Machine-learning estimates, not calculations

Compound & System & Method & Remark & (0/−) charge transition level above the VBM [eV] \\
\hline
MgO & substitutional sodium impurity at the magnesium site next to iron in an interstitial position (Na$_\text{Mg}$–Fe$_\text{i}$) & surrogate DFT-HSE06 & shallow levels aren't counted & 5.32 \\